# A fitted model's guesses for possibly hypothetical materials

* Ga5SbTe2 (space group I-42m): ML-HSE06 hybrid DFT optical permittivity ε_opt 13.9